These calculated values have been blurred a little, so none is exact

Crystal, Space group, System, Theory, Remark, Result
Rh, Fm-3m, "Cr on the Rh site paired with a Rh vacancy, fcc", approximate r2SCAN, -, activation energy for migration (in all three dimensions) 1.8 eV
In2O3, -, "+2 state of diffusing Be interstitials, bixbyite", approximate r2SCAN, -, long-range migration barrier (in all three dimensions) 1.18 eV
InP, -, "Mn_i(+2), zinc-blende, unpaired electrons: 5", approximate r2SCAN, -, long-range migration barrier (in all three dimensions) 0.95 eV
Y2O3, Ia-3, "vacancy-mediated Cl_O (V_O partner) in charge state +1, bixbyite", approximate HSE06, "At the highest saddle the closed shell isn't the lowest electronic state; If the spin changes on the way, to 2 unpaired electrons, the barrier in r2SCAN could be as low as 2.29 eV", diffusion barrier (in all three dimensions) 2.77 eV